Estimates, from a fitted model

For each compound: ML-estimated energy gap [eV]; ML-estimated melting point [K]; ML-estimated volume per atom V₀ [Å³]; ML-estimated coefficient of thermal conductivity [W/(m K)]; ML-estimated ΔH_f [eV/atom]
Ru0.97Rh0.03S1.95: 1.3 1900 14.62 17.6 -0.70
Sr8Ga9AgS22: 3.2 1300 23.5 1.09 -1.54
LaSBr: 3.7 1500 28.2 1.09 -2.46
DyCl2: 1.4 1100 25.7 3.40 -2.29
CSn2I1.4Br0.6: 1.4 700 29.3 0.97 -0.04
Ga4.9276Al0.2594Ag1.222Se7.591: 2.1 1200 24.4 1.26 -0.70
CsZn3GaS5: 3.6 1500 23.2 1.70 -1.14
La3AlFeS7: 1.7 1700 22.4 1.32 -1.98